formula  symmetry  theory  result
Y$_2$CrTe$_4$W  P2$_1$, no. 4  ML-HSE06, on the structure from r2SCAN+rVV10  ion-clamped dielectric constant from the HSE06 hybrid functional 12.9
GaBa$_2$N$_2$Br  R$\bar{3}$m, no. 166  ML-hybrid DFT (HSE06)  electronic dielectric constant 4.50
Cs$_2$CaPu$_3$O$_{12}$ (cesium calcium plutonium oxide)  P$\bar{1}$, no. 2  ML-r2SCAN+rVV10 and HSE06  electronic dielectric constant 3.84
Bi2SeSI2  Pnnm  ML-hybrid DFT (HSE06)  electronic dielectric constant 8.6